Estimates only: a machine-learned model predicted what each named method would give, and no value below is a calculation or measurement. Some random noise has been added.

Applied to Cd occupying one W site and Cl at a site normally held by S side by side in monolayer WS2, surrogate HSE06 gives the association energy (energy released on pairing, with all species neutral) as 2.4 eV.
The surrogate HSE06 prediction for the pairwise binding energy of GeO2 (P42/mnm) containing one W atom in place of a host Ge atom and a single Ti interstitial as nearest neighbours (remark: all defects neutral) is about 2.1 eV.
Surrogate r2SCAN relaxed film-substrate work of separation for an overlayer of TiN(001) on rhenium diboride-type ReB2(11-20) with 0.62 ML of O at the buried interface (remark: not checked against measurements): about 1.53 J/m2.
In this work, the binding energy (cost of moving the two defects far apart, all species neutral) for the first-neighbour pair formed by the Al-on-Si substitution and an empty O lattice site in ZrSiO4 at the surrogate HSE06 level is about 3.8 eV.
Modelling interstitial Al with Fe occupying one Al site as its nearest neighbour in α-Al2O3 with surrogate HSE06, one finds that the binding energy (energy released when two neutral defects form a neutral pair) is 3.8 eV.
Based on surrogate r2SCAN+rVV10, the work of adhesion (energy per area to part the interface into relaxed surfaces, leaving the impurity where the energy is lower) for Ti(0001) bonded to FeB-type TiB(210) with 2.6e14 atoms/cm² of B in between (remark: this method has passed no lab check, and failed one on pairs that react) is estimated at 4.8 J/m2.
For the Hf5Ge3/Si(110) heterointerface hosting the S interstitial (remark: an idealized interface), the surrogate r2SCAN bulk-to-interface segregation energy is -2.01 eV.
For a system consisting of the Ta(110)-on-Ta2O5(100) (B-type pentoxide structure) interface carrying 7.5e14 atoms/cm² of C (remark: this method failed a lab check: a work of adhesion's change between two substrates), the surrogate r2SCAN+rVV10 relaxed work of adhesion is 1.13 J/m2.
Within surrogate r2SCAN, the best-site segregation energy for substitutional Te on the Si site at the interface of Er (hcp) on Si(001) (remark: an idealized interface) comes to -3.23 eV.
We report the surrogate r2SCAN interface segregation energy (referenced to the dopant inside the semiconductor, negative if the best interface site attracts it) for a single Te atom replacing Si in the interfacial region of TaB/Si(110) (remark: an idealized interface) as -1.7 eV.
For reference, the surrogate HSE06 pairing energy (isolated neutral defects minus neutral pair, positive if bound) for CaF2 with the Bi_Ca substitutional defect sitting right next to a single Ni atom replacing Ca is 0.90 eV.
The surrogate HSE06 result for the binding energy (separated minus paired, all defects neutral) of the nearest-neighbour pair of the Pt_i defect and W at an interstitial site in zinc-blende ZnTe is 1.32 eV.
The surrogate r2SCAN functional places the impurity-modified work of separation for Pd(111) bonded to HfO2(111) (baddeleyite structure) with 6.2 atoms of N per square nanometre in between (remark: not checked against measurements) at 0.6 J/m².
What does surrogate r2SCAN give for the segregation energy (negative when the best interface site is more stable than a site inside the semiconductor) of S on the Si sublattice where TiNi2Ga (relaxed from COD 1522461) meets Si(111) (remark: an idealized interface)? -1.4 eV.
